According to ML-HSE06, LaNiPdIn₂ (Cmm2) has a predicted band gap E_g of 0.00 eV. According to ML-HSE06, Pb₅HfO₈ (P2/m) has a predicted band gap E_g of 2.28 eV.